Machine-learning estimates, not calculations

estimated hybrid DFT (HSE06) gives Cd on Hf's site next to Fe on Hf's site in monoclinic HfO2 (space group P21/c) (remark: shallow levels aren't counted) a (3-/4-) CTL above the VBM of 3.88 eV.
ML-predicted hybrid DFT (HSE06) predicts that a Cl<sub>O</sub>-Ta<sub>Al</sub> pair in alpha-Al<sub>2</sub>O<sub>3</sub> (remark: shallow levels aren't counted) has a (2-/3-) CTL above the VBM of 7.86 eV.
estimated hybrid DFT (HSE06) gives a Zn<sub>Si</sub>-Li<sub>i</sub> pair in α-quartz SiO<sub>2</sub> (space group P3<sub>2</sub>21) (remark: shallow levels aren't counted) a (0/-) CTL above the VBM of 1.64 eV.